Surrogate-model predictions for known or invented materials

Calculations on monoclinic Nd$_{7}$BiO$_{12}$ in C2/m with ML-r2SCAN0 (remark: 4f levels left out) yield an estimated energy gap of 5.00 eV.
With ML-r2SCAN+rVV10, we obtain for monolayer WSi2N4 on Mo(111) an unrelaxed work of separation W$_{sep}$ of 0.47 J m-2.
With ML-r²SCAN, we obtain for Ga3AlN4 in Cm a Tr(κ$_{L}$)/3 of the isotopically pure material at 300 K (BTE, r2SCAN functional) of 154 W/m-K.
Calculations on the (311) cubic U$_{2}$Co$_{6}$B surface in Fm$\bar{3}$m with ML-r²SCAN yield a work function φ of 3.82 eV.
With ML-HSE06, we obtain for the (10$\bar{1}$1) trigonal Zn$_{2}$H$_{20}$C$_{25}$O$_{12}$ surface in P3m1 (from the bulk band edges) an E$_{vac}$ − E$_{VBM}$ of 7.05 eV.
With ML-r²SCAN, we obtain for tetragonal CdPa$_{2}$NpO$_{8}$ in I$\bar{4}$m2 a formation energy per atom of -3.45 eV/atom.
Calculations on V-terminated VB$_{2}$(0001) with a Li(110) overlayer with ML-r2SCAN+rVV10 (remark: this method failed a lab check) yield a W$_{sep}$ of 2.26 J m-2.
Calculations on the (013) orthorhombic Sc$_{24}$Ni$_{6}$Te$_{9}$As$_{5}$P$_{9}$ surface in Fddd with ML-r²SCAN yield an E$_{surf}$ of 0.95 J m-2.